ZrO₂(111) [Fm3̄m]/BaO(100) [Fm3̄m] by ML-r2SCAN+rVV10 -> interface dipole barrier 1.21 eV
HfTiSbIr₂Rh (F4̄3m, no. 216) by ML-HSE06 -> sub-gap reflectivity R 0.395
Zn₅Cd₂InGa₃O₁₃ (P3m1, no. 156) by ML-r2SCAN -> phonon contribution to the static permittivity 6.7
LiMn11Ge11O33(TiO3) (P1) by ML-HSE06 -> energy gain of the FM state over the most stable alternative spin configuration -15 meV per magnetic atom